Approximate values from a learned model.

Task: estimate the ML-r²SCAN result for Sr$_2$GeSiN$_4$ (space group Pmn2$_1$, no. 31).
Answer: maximum longitudinal piezoelectric coefficient e$_{33}$* 0.86 C/m²

Q: What does ML-r2SCAN+rVV10 and r2SCAN give for In7GaP8 (space group F-43m)?
A: The maximum longitudinal piezoelectric coefficient e$_{33}$* is 0.03 C/m².

Q: What does ML-r²SCAN give for Ra$_3$V$_2$O$_8$ (space group C2, no. 5)?
A: The maximum longitudinal piezoelectric coefficient e$_{33}$* is 0.33 C/m².

Q: What does ML-r²SCAN give for Pb$_2$(AsO$_3$)Br (space group P321, no. 150)?
A: The maximum longitudinal piezoelectric coefficient e$_{33}$* is 0.34 C/m².